Q: What does ML-r²SCAN+rVV10 give for chromium phosphorus tetrasulfide (CrPS$_{4}$) (No. 112) (for T = 300 K)?
A: The lattice thermal conductivity is 8 W m-1 K-1.